Machine-learning estimates, not calculations

According to surrogate r2SCAN+rVV10, cubic RbMnF3 (100) covered by D03 Fe3Al (100) (remark: this method failed a lab check: work of separation) has a work per unit area to separate the interface into two free surfaces of 1.8 J/m².
At the surrogate r2SCAN+rVV10 level, orthorhombic V2B3 (010) covered by cubic BaMoO3 (100) shows a work per unit area to separate the interface into two free surfaces of 3.88 J/m².
At the surrogate r2SCAN+rVV10 level, β-PbF2 (111) covered by tetragonal PdHg (110) (remark: this method failed a lab check: work of separation) shows a work per unit area to separate the interface into two free surfaces of 0.45 J/m².
At the surrogate r2SCAN+rVV10 level, Pnma HfSi(210) on Pnma NiGe(001) shows a work per unit area to separate the interface into two free surfaces of 2.93 J/m².
According to surrogate r2SCAN+rVV10, R-3m LiPb(11-20) on Im-3m Cr(111) has a work per unit area to separate the interface into two free surfaces of 2.08 J/m².
According to surrogate r2SCAN+rVV10, hexagonal LiO (10-10) covered by tetragonal TiAl3 (101) (remark: this method failed a lab check: work of separation) has a work per unit area to separate the interface into two free surfaces of 2.86 J/m².
At the surrogate r2SCAN+rVV10 level, hexagonal V2AlC (0001) covered by α-V2C (110) shows a work per unit area to separate the interface into two free surfaces of 4.89 J/m².
According to surrogate r2SCAN+rVV10, zircon-type HfSiO4 (101) covered by L10 NbIr (100) (remark: this method failed a lab check: work of separation) has a work per unit area to separate the interface into two free surfaces of 2.1 J/m².
At the surrogate r2SCAN+rVV10 level, monoclinic CuAl (10-1) covered by fcc Pd (110) shows a work per unit area to separate the interface into two free surfaces of 4.88 J/m².
According to surrogate r2SCAN+rVV10, cubic ZrRh3 (111) covered by CsCl-type NdCd (111) has a work per unit area to separate the interface into two free surfaces of 3.57 J/m².
At the surrogate r2SCAN+rVV10 level, trigonal Tm2O2S (0001) covered by monoclinic ZnV2O6 (201) shows a work per unit area to separate the interface into two free surfaces of 1.09 J/m².
According to surrogate r2SCAN+rVV10, cubic Rb2O (110) covered by cubic LaPd3 (110) (remark: this method failed a lab check: work of separation) has a work per unit area to separate the interface into two free surfaces of 1.16 J/m².